Formula & Symmetry & Theory & Shear modulus of elasticity [GPa] \\
\hline
triclinic YHoPbO$_5$ & P-1 & ML-r2SCAN & 55 \\
rhombohedral Li$_3$Co$_3$TaO$_7$ & R3 & ML-r2SCAN+U+rVV10 & 64 \\
monoclinic Y$_3$Lu$_2$Ta$_{18}$O$_{10}$ & C2/m & ML-r2SCAN & 101 \\
rhombohedral Mn$_2$Rh$_2$C & R-3m & ML-r2SCAN & 89 \\
monoclinic RbMn$_3$AlO$_8$ & Cm & ML-r2SCAN+U+rVV10 & 60 \\
monoclinic Au$_2$TlCu$_2$ & C2/m & ML-r2SCAN+rVV10 & 19.9 \\
hexagonal GdRhTe & P6$_3$mc & ML-r2SCAN & 34.4 \\
tetragonal TlCuMnS2 & I-4m2 & ML-r2SCAN & 17.7 \\
triclinic C$_{20}$H$_{30}$MnN$_{16}$O$_4$S$_2$ & P-1 & ML-r2SCAN+rVV10 & 5.8 \\
hexagonal CrGa$_2$ & P6$_3$/mmc & ML-r2SCAN & 52 \\
tetragonal Y3Fe2TcB10 & I-4 & ML-r2SCAN & 171 \\
orthorhombic InAu$_4$Ni$_5$ & Pmmm & ML-r2SCAN & 41.6 \\
orthorhombic Ca$_3$La$_2$Ti$_2$ & Cmmm & ML-r2SCAN & 14.4 \\
tetragonal Mg$_2$AgCo$_9$ & P4/mmm & ML-r2SCAN & 57 \\
orthorhombic Dy$_3$ThVTc$_3$Sn$_4$ & Cmcm & ML-r2SCAN & 50 \\
tetragonal Mg$_2$AgGe & P4/mmm & ML-r2SCAN & 18.4 \\
rhombohedral YSbS$_3$ & R3m & ML-r2SCAN+rVV10 & 20.7 \\
cubic Ni$_2$MnSbO$_6$ & P2$_1$3 & ML-r2SCAN+U+rVV10 & 80 \\
MnF3·3H2O & P21/c & ML-r2SCAN+U+rVV10 & 14.1 \\
tetragonal Sr$_3$YEr$_9$Nb$_3$C$_{12}$ & P4/nmm & ML-r2SCAN & 58 \\
monoclinic TlCr$_2$F$_7$ & C2/c & ML-r2SCAN & 26.8 \\
monoclinic KBaSiO$_3$(OH) & P2$_1$ & ML-r2SCAN & 27.6 \\
tetragonal Ca$_2$Ir$_4$SiGa$_3$ & P-4m2 & ML-r2SCAN & 42.2 \\
Mn8Fe9Au5Al4 & P4/mmm & ML-r2SCAN & 50 \\